Throughout this document, values are a machine-learned model's estimates of what the named functional would produce, not calculations or measurements. Some random noise has been added.

ML-predicted r2SCAN predicts the segregation energy (best interface site versus semiconductor bulk, negative values favour pile-up) for the Be_Ge substitutional defect at the interface of Ge(111) with an overlayer of TiGe2 (C54) (remark: an idealized interface) to be -0.6 eV.
The ML-predicted r2SCAN prediction for the dopant segregation energy (positive if the dopant prefers the semiconductor interior to every interface site) of the Lu5Si3/Si(100) interface with the B-on-Si substitution (remark: an idealized interface) is about -0.7 eV.
Here the interface segregation energy (referenced to the dopant inside the semiconductor, negative if the best interface site attracts it) for the Te_Ge substitutional defect at the buried interface of Yb3Si5-covered Ge(100) (remark: an idealized interface) is given by ML-predicted r2SCAN as -2.7 eV.
ML-predicted r2SCAN | a single Pd interstitial at the interface between VIr3 (relaxed from COD 1538096) and Si(111) (remark: an idealized interface) | interfacial segregation energy (energy at the preferred interface site, taking the semiconductor interior as zero) | -2.0 eV
In ML-predicted r2SCAN, the interfacial segregation energy (energy at the preferred interface site, taking the semiconductor interior as zero) associated with one Fe atom in an interstitial position sitting between the a-Ba0.8La0.2O1.1 film and the Si(100) surface (remark: an idealized interface; a learned potential made the glass) is 0.0 eV.
The ML-predicted r2SCAN prediction for the bulk-to-interface segregation energy of Cu at an interstitial site at the boundary between SiGe(110) and a film of V3Pd (relaxed from COD 1523039) (remark: an idealized interface) is -2.3 eV.
Estimated minimum segregation energy (interface minus semiconductor interior, at the most favourable site) for the TaC/Si(110) heterointerface hosting an interstitial Li atom (remark: an idealized interface) (ML-predicted r2SCAN): -1.1 eV.
System: an interstitial Zr atom where Zr5Ge3 (Mn5Si3 type) meets Si(110) (remark: an idealized interface); functional: ML-predicted r2SCAN; interface segregation energy (referenced to the dopant inside the semiconductor, negative if the best interface site attracts it): about -2.93 eV.
For the Ag/Si(110) heterointerface hosting Se substituting for Si (remark: an idealized interface), the segregation energy (dopant energy at the best interface site minus that inside the semiconductor) at the ML-predicted r2SCAN level of theory is -2.3 eV.
The ML-predicted r2SCAN value of the segregation energy (negative when the best interface site is more stable than a site inside the semiconductor) for one Nb atom in an interstitial position at the Nb3Ge/Ge(110) interface (remark: an idealized interface) is about -3.3 eV.
With the ML-predicted r2SCAN functional, the best-site segregation energy (interface minus semiconductor interior) for Ni3Ge on Ge(100) with the Ta interstitial at the interface (remark: an idealized interface) works out to -3.7 eV.
The segregation energy (minimum dopant energy over interface sites minus its energy within the semiconductor) that ML-predicted r2SCAN assigns to the Mn_i defect in the interfacial region of NiSi2/SiGe(100) (remark: an idealized interface) is -3.3 eV.
